| Formula | Symmetry | Theory | Remark | Result |
|---|---|---|---|---|
| Al2SrO4 | P21/c, no. 14 | ML-r2SCAN+rVV10 | - | bulk modulus K 93 GPa |
| non-crystalline SiO2-SrO (41 mol% SrO, balance SiO2) | - | ML-HSE06 | a learned potential made the glass | estimated E_g including tail states 5.36 eV |